Q: What does ML-r2SCAN give for Ca3Ti3O8 in Cmmm, #65?
A: The enthalpy of formation is -3.30 eV per atom.

Q: What does ML-r2SCAN give for the (001) surface of Sm2HgO4 in C2/m (remark: 4f levels left out)?
A: The ionisation energy is 6.22 eV.

Q: What does ML-r2SCAN+rVV10 give for C20H34N4O18Pu2 in P-1?
A: The shear modulus is 9.5 GPa.

Q: What does ML-r2SCAN+U give for Zr3GeO6 in P212121, #19?
A: The enthalpy of formation is -3.15 eV per atom.

Q: What does an ML model of a dielectric-dependent hybrid + spin-orbit coupling give for the interface of β-Al1.25In0.5Ga0.25O3 with β-Al0.25In0.25Ga1.5O3 on a (001) β-Al0.25In0.25Ga1.5O3 substrate (remark: this method failed a lab check)?
A: The conduction band offset of β-Al0.25In0.25Ga1.5O3 with respect to β-Al1.25In0.5Ga0.25O3 is -0.43 eV.

Task: estimate the ML-r2SCAN+rVV10 result for BaAs2Se4 in P21/c, #14.
Answer: effective mass of electrons 0.78 m₀

Task: estimate the ML-r2SCAN+U result for VO2·H2O in C2/c.
Answer: shear modulus 50 GPa

Task: estimate the ML-r2SCAN result for Ce4Ni2ZnSi4 in C2/m, #12.
Answer: plasma energy ħω_p 1.38 eV

Q: What does ML-r2SCAN give for glassy La26.6Al7.8Si4.7O60.9 (remark: a learned potential made the glass)?
A: The predicted electronic band gap taking tail states into account is 4.10 eV.

Q: What does ML-r2SCAN+rVV10 with HSE06 band edges give for P4/nmm HfSiS(001) on I41/a SrMoO4(001) (remark: this method failed a lab check)?
A: The φ_Bn is 1.06 eV.

Q: What does ML-r2SCAN give for Ti5AlZn3Ag3Sn3 in P-1, #2?
A: The plasma energy ħω_p is 2.22 eV.

Q: What does ML-DD-RSH-CAM give for the P_Ca defect in CaMnZnP2 in P21/m, #11 (remark: further charges may be stable)?
A: The (+1/0) defect level above the top of the valence band is 0.54 eV.

Q: What does ML-r2SCAN give for La15YMgIn13Ni3 in C2/m, #12?
A: The bulk modulus B_0 is 49.4 GPa.

Task: estimate the ML-r2SCANh result for ordered CaSn0.5Ge0.5SiO5 in P-1, #2.
Answer: predicted band-gap energy 5.38 eV

Task: estimate the ML-r2SCAN on a learned potential's paths result for Vac_O migration in LuTaO4 in C2/c, #15 (ion charge: -2, path: the easiest).
Answer: migration barrier 0.76 eV

Task: estimate the ML-r2SCAN result for NaZr32V3CoTe37 in P-1, #2.
Answer: bulk modulus B_0 67 GPa